Please note that all values here are machine-learned estimates of the indicated method's results, not actual calculations or measurements. Some random noise has been added.

Density functional theory with ML-predicted r2SCAN+rVV10 puts the work of separation for an interface holding 4.9e14 F atoms per square centimetre between Rh(111) and Li2CO3(001) (zabuyelite structure) (remark: this method failed a lab check: a work of adhesion's change between two substrates) at about 0.5 J/m2.
The table lists the ML-predicted r2SCAN+rVV10 work of separation after relaxation for polar orthorhombic hafnia-type HfO2(210) covered first with 0.56 ML of B and then with Pd(001) (remark: this method failed a lab check: a work of adhesion's change between two substrates) as about 1.5 J/m2.
System: TiN(001) on Al-ended Ti2AlC(0001) (211 MAX structure) with Si impurities at 1.3e15 cm⁻² between them (remark: this method has passed no lab check, and failed one on pairs that react); functional: ML-predicted r2SCAN+rVV10; relaxed interfacial work of separation: 1.2 J/m².
Entry for Sc-ended aluminium diboride-type ScB2(0001) covered first with N at 0.14 monolayer coverage and then with Cu(111) (remark: this method has passed no lab check, and failed one on pairs that react): ML-predicted r2SCAN+rVV10 work of separation (relaxed, with the impurity staying on whichever surface gives the lower energy) = 3.1 J/m2.
The ML-predicted r2SCAN+rVV10 result for the relaxed work of separation (cost per unit area of detaching the film, with the impurity on the more favourable face) of the Pt(001)/SrHfO3(001) (orthorhombic perovskite structure) stack with 7.4 Mn atoms per square nanometre between the layers (remark: this method failed a lab check: a work of adhesion's change between two substrates) is about 1.8 J/m².
According to ML-predicted r2SCAN+rVV10, the interfacial work of separation for Ta(110) on N-ended Ta2N(11-21) (ε-Fe2N structure) with N at an areal density of 7.8 nm^-2 where the two meet (remark: this method has passed no lab check, and failed one on pairs that react) equals 3.22 J/m2.
In the case of the Al3Sc(111)/VSi-ended A15-type V3Si(001) junction incorporating 8.4 atoms/nm² of Mg (remark: this method has passed no lab check, and failed one on pairs that react), the work of separation from ML-predicted r2SCAN+rVV10 is about 1.82 J/m2.
For Cr(110) in contact with VSi-ended A15-type V3Si(001) across an interface containing 3.8e14 S atoms per square centimetre (remark: this method has passed no lab check, and failed one on pairs that react), the ML-predicted r2SCAN+rVV10 work of separation is about 3.1 J/m².
Here the relaxed separation energy per unit area for Au(111) on OsO2(110) (rutile structure) with 6.4e14 atoms/cm² of S between them (remark: not checked against measurements) is given by ML-predicted r2SCAN as 0.3 J/m2.
The ML-predicted r2SCAN+rVV10 number for the relaxed work of separation of Bi(0001) bonded to VC(001) (rock salt structure) with an amount of B equivalent to 1.50 ML in between (remark: this method has passed no lab check, and failed one on pairs that react) is about 0.61 J/m².
The ML-predicted r2SCAN value of the separation energy per unit area (after relaxation, impurity kept on the side that minimizes the energy) for CoAl(110) bonded to Ta-ended tungsten carbide-type TaN(10-11) with 1.2e15 C atoms per square centimetre in between (remark: not checked against measurements) is 3.19 J/m².
